Chapter 3 focuses on Zn0.85Sr0.15Se, with an ML-estimated electron effective mass of 0.126 free electron masses.